Machine-learning estimates, not calculations

- Fd-3m SrPd2(100) on P42/mnm TiO2(100): ML-r2SCAN+rVV10 (remark: this method failed a lab check: work of separation) W_sep 1.22 J/m²
- orthorhombic antiperovskite Ba3GeO(010) with a D03 LaMg3(110) overlayer: ML-r2SCAN+rVV10 (remark: this method failed a lab check: work of separation) W_sep 1.13 J/m²
- orthorhombic ScAlN2(110) [wurtzite (10-10)] with a γ′-Cu3Al(100) overlayer: ML-r2SCAN+rVV10 (remark: this method failed a lab check: work of separation) W_sep 2.01 J/m²
- cubic ceria(111) with a cubic carbon(110) overlayer: ML-r2SCAN+rVV10 W_sep 1.46 J/m²
- hexagonal zinc(0001) with a hexagonal zirconium(0001) overlayer: ML-r2SCAN+rVV10 W_sep 2.83 J/m²
- Fm-3m Co(111) on F-43m AgI(110): ML-r2SCAN+rVV10 (remark: this method failed a lab check: work of separation) W_sep 1.18 J/m²
- Li(110) on ZrSi2(001) (C49 structure): ML-r2SCAN+rVV10 (remark: this method has passed no lab check, and failed one on pairs that react) W_sep 1.9 J/m²
- Imm2 Cu2SnTe3(010) on C2/m TaSb2(001): ML-r2SCAN+rVV10 W_sep 1.57 J/m²